compound, symmetry, functional, remark, highest zone-center phonon [cm⁻¹]
Bi1 Ca2 S5 Sc1, "R-3, #148", ML-r2SCAN meta-GGA, without LO-TO splitting, 335
MgGa2, I41/amd, ML-r2SCAN meta-GGA, without LO-TO splitting, 237
Ag2MnSe3S, P63/mmc, ML-r2SCAN+rVV10, without LO-TO splitting, 332
Ac1 Au1 O2, "P63/mmc, #194", ML-HSE06 hybrid DFT, without LO-TO splitting, 671
N2 O3 Sr2 Y3, "I4/mmm, #139", ML-r2SCAN+rVV10, without LO-TO splitting, 548
Al1 Li1 Te2, "P-4, #81", ML-r2SCAN+rVV10, without LO-TO splitting, 364
Mo6 O35 Se2 Sn2 Te3 Tl6, "Cc, #9", ML-r2SCAN meta-GGA, without LO-TO splitting, 940
Be1 Rb2 Si1 Te4, "C2/c, #15", ML-r2SCAN+rVV10, without LO-TO splitting, 499
B2 Cd1 S4, "R-3, #148", ML-r2SCAN meta-GGA, without LO-TO splitting, 872
B3 C2 Sc2, "Cmmm, #65", ML-r2SCAN meta-GGA, without LO-TO splitting, 1548
O3 P2, "P21/c, #14", ML-r2SCAN+rVV10, without LO-TO splitting, 1075
Ag3 Li1 O2, "Fd-3m, #227", ML-r2SCAN meta-GGA, without LO-TO splitting, 529